Actually the ML-estimated band gap of YAsSnO is 0.24 eV.
Short answer: ML-estimated band gap of Ag2C3H12I2N6S3 is 3.36 eV.
We note that GaSb0.1As0.9 has an ML-estimated fundamental gap of 1.17 eV.
If I recall correctly, C0.95Ru0.05O2 has an ML-estimated band gap of 2.55 electron volts.